Estimates, from a fitted model

# ML-estimated bulk modulus [gigapascals]; ML-estimated polycrystalline Young's modulus [GPa]
Nb2NiSe6: 49.1, 60
FeNbO6Sr2: 165, 196
NiMoN2: 247, 308
CaGa3: 54, 84
CoRhP (No. 189): 214, 218
KSc(SO4)2: 29.6, 56
LiZnF3: 79, 97
HfGa8Ru4: 168, 202
Ce2N: 69, 98
K14As2(N2O)3: 28.1, 32.9
HfCd2MoN4: 184, 237
Fe2.57Ti0.43O4: 173, 158
Tm0.9Er0.1: 45.6, 70
Ti2RuC (No. 194): 201, 250
Cr2As4O13 (No. 14): 64, 114
CaMg3(HfO3)4: 176, 246
Ir2.04Ni0.96P: 267, 229
TiCu2O4: 110, 139
Ag5(VO4)Se: 64, 48.2
ScO2: 197, 235
Hf2PtC: 221, 248
PrHO: 96, 129
CaSeBr: 24.8, 33.8
Y3Ta2N5Se2: 139, 190
Li2N2: 47.1, 91
TmAsS: 96, 133
Cu0.515Ag0.3968K0.0992In1.023Te1.966: 34.9, 40.1
Zn0.96Cu0.027Ni0.003Pb0.01CO3: 126, 133
NiCuS2: 90, 74
Y0.25Sm0.75Fe4P12: 152, 276
Sn2Sb2Te3Se4: 36.3, 38.7
Y4Zr2SnGe4: 87, 142